Estimates, from a fitted model

# ML-estimated band-gap energy [eV]; ML-estimated average atomic volume [Å³ per atom]
TeCl2 = 2.32 29.7
AlSb0.76As0.24 = 1.58 27.3
RbAsS2 = 2.41 29.3
K4(HfSe5)3 = 1.90 28.0
RbK2P2S7 = 2.96 27.4
AgSbSe2O7 = 3.39 14.17
Rb0.75Cs0.25TmO2 = 5.32 17.03
Nb2Sr8SiO11 = 2.22 15.80
Gd0.95Pr0.05CoSb2O8 = 2.59 11.93
RbFe0.5Ga0.5AsH2Cl3O4 = 2.74 17.93
Tl0.6Rb0.4H2IO2 = 3.00 18.52
Cu2SiO4 = 2.60 10.56
cubic CaPt0.08Se0.92 (Fm-3m) = 3.40 25.8
hexagonal GaN0.9Y0.1 (P6_3mc) = 2.88 12.38
PbCl0.25Br1.75 = 3.69 29.7
rhombohedral MnSr3BaO6 (R-3c) = 2.05 14.95